Estimates from a network trained on simulations (not first-principles results).

ML-DFT-HSE06 predicts that amorphous silicon magnesium oxynitride (Mg/(Si+Mg) = 0.14, N/(N+O) = 0.36) (remark: a learned potential made the glass) has a predicted bandgap with tail states of 4.49 eV.
ML-DFT-r2SCAN gives a-Ta0.46Si0.23Sc0.16Y0.15O2.08 (remark: a learned potential made the glass) a predicted bandgap with tail states of 3.92 eV.
ML-DFT-HSE06 predicts that amorphous silicon magnesium yttrium titanium oxynitride (Mg/(Si+Mg+Y+Ti) = 0.33, Y/(Si+Mg+Y+Ti) = 0.11, Ti/(Si+Mg+Y+Ti) = 0.07, N/(N+O) = 0.06) (remark: a learned potential made the glass) has a predicted bandgap with tail states of 4.24 eV.
ML-DFT-HSE06 gives a-Si0.64La0.36O1.82 (remark: a learned potential made the glass) a predicted bandgap with tail states of 5.80 eV.
ML-DFT-HSE06 predicts that a-Si0.53Sc0.2Al0.15Ti0.12O1.82 (remark: a learned potential made the glass) has a predicted bandgap with tail states of 4.72 eV.
ML-DFT-r2SCAN gives a-Si0.81Ti0.19Ox (remark: a learned potential made the glass) a predicted bandgap with tail states of 3.82 eV.
ML-DFT-r2SCAN gives a-Si0.53Mg0.27Al0.2O1.63 (remark: a learned potential made the glass) a predicted bandgap with tail states of 4.36 eV.
ML-r2SCAN+D3 gives amorphous Ge55Si15S30 (remark: a learned potential made the glass) a predicted band gap (tail states excluded) of 1.41 eV.